ML estimates (not calculations):

With ML-r²SCAN+rVV10, we obtain for the (201) facet of HgCdSe2 (Pnma, orthorhombic) an IP of 5.63 eV.

With ML-r²SCAN+D4, we obtain for the (100) facet of Ag2HfI6 (P21/c, monoclinic) an IP of 6.19 eV.

Calculations on the (101) facet of Cs4Tl2Hf2O7 (P21/c, monoclinic) with ML-r²SCAN yield an IP of 3.73 eV.

With ML-r²SCAN+rVV10, we obtain for the (001) facet of AgTe2I (P21/c, monoclinic) an IP of 5.48 eV.